Machine-learning estimates, not calculations

ML-estimated HSE06 predicts that the P-on-O substitution as a nearest neighbour of N substituting for O in α-quartz SiO2 has an association energy for N_O(0) + P_O(+1) → N_O–P_O(+1) of 2.38 eV. ML-HSE06 predicts that Al on Ge's site next to Zn on Ge's site in α-quartz GeO2 has a binding energy for E_F pinned at the conduction band's bottom of -1.55 eV. surrogate HSE06 gives substitutional Zn on the Al site directly beside substitutional Zn on the Al site in wurtzite AlN a binding energy (positive if they attract) (Zn_Al(0) + Zn_Al(+1) → Zn_Al–Zn_Al(+1)) of 0.19 eV. estimated HSE06 predicts that the Cd vacancy adjacent to a single Li atom replacing Cd in zinc-blende CdTe (F-43m) has a binding energy for all-neutral constituents of 0.31 eV. surrogate HSE06 hybrid DFT gives a complex of a substitutional Bi dopant and a vanadium interstitial in Si a binding energy of the complex for ($\mathrm{Bi_{Si}}$–$\mathrm{vanadium_{i}}$)[2+] formed from $\mathrm{Bi_{Si}}$[+] + $\mathrm{vanadium_{i}}$[+] (positive means attraction) of -0.15 eV. ML-predicted HSE06 gives the 1NN complex of C at a site normally held by O with interstitial N in β-Ga2O3 a charge-neutral pair binding energy of 1.67 eV. ML-predicted HSE06 gives an extra, interstitial O atom beside Be at an In site in bixbyite In2O3 a charge-conserving binding energy for Be_In(-1) + O_i(0) → Be_In–O_i(-1) of 0.8 eV. estimated HSE06 predicts that the Ga vacancy paired with the S_N substitutional defect at nearest-neighbour distance in wurtzite GaN has an energy released by the reaction S_N(+1) + v_Ga(-3) → S_N–v_Ga(-2) of 2.9 eV. estimated HSE06 predicts that a Zr atom occupying a Hf site beside an Ag_Hf substitution in monoclinic HfO2 (P21/c) has a pair binding energy (Ag_Hf(-1) + Zr_Hf(0) → Ag_Hf–Zr_Hf(-1)) of 0.08 eV. estimated HSE06 predicts that a nearest-neighbor pair of tungsten on the zirconium site and bromine at an oxygen site in HfZrO4 (Pc) (an ordered alloy) has a binding energy of the neutral pair of 1.05 eV. ML-estimated HSE06 predicts that a single Fe atom replacing Al adjacent to Ca at a site normally held by Al in α-Al2O3 has an equilibrium binding energy at the valence band's top of -0.35 eV. ML-HSE06 gives Ba at a site normally held by In immediately neighbouring Ge on the Ga sublattice in CuAu-I ordered InGaAs2 (P-4m2) (an ordered alloy) a charge-conserving binding energy for Ba_In(-1) + Ge_Ga(+1) → Ba_In–Ge_Ga(0) of 0.34 eV.